Estimates, from a fitted model

For each compound: ML-estimated longitudinal acoustic velocity [km s⁻¹]; ML-estimated volume per atom V₀ [Å³ per atom]; ML-estimated enthalpy of formation [eV/atom]
ErAgAs2 (erbium silver arsenide) | 3.97, 19.93, -0.78
Mn5Sn0.1P0.9B2 (I4/mcm) | 6.8, 10.15, -0.45
F2 | 2.49, 15.15, -0.22
Rb2Sn3PbCl10 | 2.68, 29.3, -1.4
ZrSi0.95Ge0.05O4 | 8.8, 10.85, -3.5
Al0.135Ga0.365In0.5P0.85Sb0.15 (F-43m) | 5.1, 23.9, -0.40
NbZnMo | 5.8, 15.75, -0.14
BaH4SeO6 | 3.73, 12.16, -1.5
Zn3Al2Si3O12 | 8.1, 9.52, -2.9
DyAgBeAs2 (dysprosium silver beryllium arsenide) | 4.43, 18.98, -0.73
TiH4 (titanium hydride) (P21/c) | 7.1, 6.74, -0.17
CaFe4As4Pd | 4.66, 15.82, -0.41
Ca3Ti3Al2O12 (calcium titanium aluminum oxide) | 8.9, 10.95, -3.4
TlCdInSe3 | 2.68, 28.4, -0.59
BaCo1.29Ni0.522Pd0.058As2 | 4.17, 20.1, -0.68
La3Sc5O12 | 7.2, 13.15, -3.9